Surrogate-model predictions

{"compound": "F-43m AlP(111)A on Fm-3m Be2C(111)", "method": "ML-predicted r²SCAN+rVV10", "work of separation per unit area [J/m²]": 0.81}